Surrogate-model predictions

[ML-HSE06] monoclinic HfO2 (P21/c), Zr on Hf's site next to interstitial H: binding energy (positive if they attract) (Fermi level at mid-gap) = 0.01 eV
[estimated HSE06] wurtzite gallium nitride (P63mc), (Si_N + In_Ga) complex: binding energy (positive if they attract) (In_Ga(0) + Si_N(0) → In_Ga–Si_N(0)) = 0.07 eV
[ML-estimated HSE06] wurtzite aluminum nitride (P63mc), (N_Al + Ga_Al) complex: binding energy (positive if they attract) (Fermi level at mid-gap) = 0.13 eV
[ML-estimated HSE06] 4H-SiC (P63mc), Be on C's site next to Zn on Si's site: binding energy (positive if they attract) (between neutral defects) = 2.22 eV
[surrogate HSE06] zinc-blende gallium arsenide, (K_Ga + Cd_Ga) complex: binding energy (positive if they attract) (Cd_Ga(-1) + K_Ga(0) + h⁺ → Cd_Ga–K_Ga(0)) = 0.38 eV
[estimated HSE06] Si2N2O (Cmc21), La on Si's site next to Na on Si's site: binding energy (positive if they attract) (La_Si(0) + Na_Si(0) → La_Si–Na_Si(0)) = 1.83 eV
[surrogate HSE06] ZB indium phosphide, (Fe_i + V_In) complex: binding energy (positive if they attract) (v_In(-1) + Fe_i(+1) → v_In–Fe_i(0)) = 2.15 eV
[ML-estimated HSE06] hafnon (hafnium silicate), (La_Si + Fe_Hf) complex: binding energy (positive if they attract) (Fe_Hf(-2) + La_Si(-1) → Fe_Hf–La_Si(-3)) = -0.24 eV
[ML-HSE06] diamond cubic silicon, (Zn_Si + Cl_Si) complex: binding energy (positive if they attract) (between neutral defects) = 3.49 eV
[ML-predicted HSE06] anatase TiO2 (I41/amd), N on O's site next to Zn on Ti's site: binding energy (positive if they attract) (N_O(+5) + Zn_Ti(-2) → N_O–Zn_Ti(+3)) = 2.01 eV
[ML-HSE06] HZO (Pc), (Ti_Zr + Ta_Zr) complex, chemically ordered alloy: binding energy (positive if they attract) (Ta_Zr(-1) + Ti_Zr(-2) → Ta_Zr–Ti_Zr(-3)) = -0.13 eV
[ML-HSE06] monoclinic zirconium dioxide, (Cr_i + F_O) complex: binding energy (positive if they attract) (F_O(0) + Cr_i(-1) → F_O–Cr_i(-1)) = 0.55 eV